| Formula | Method | Remark | Electron barrier [eV] |
|---|---|---|---|
| amorphous Nb1O1.82N0.45 on Ge | ML-r²SCAN with hybrid band edges | a learned potential made the glass; this method failed a lab check | 0.76 |
| amorphous Hf0.5Y0.5O1.5P0.17 on monolayer MoTe2 | ML-r²SCAN with hybrid band edges | a learned potential made the glass; this method failed a lab check | 2.49 |